Compound; Space group; Method; Remark; Result
Ca4TaPO9; P63/m; ML-r2SCAN; -; effective mass of a hole (m*h) 6 m0
NiIrSi2; Pmm2; ML-HSE06; -; estimated bandgap energy 0.0 eV
KTaO₃/LaScO₃ heterostructure (substrate: SrSnO₃(001)); -; an ML model of a dielectric-dependent hybrid + SOC; this method failed a lab check; VBM of KTaO₃ relative to LaScO₃ 0.0 eV
Sc₂Ga₄O₉; C2, No. 5; ML-HSE06; -; estimated bandgap energy 4.8 eV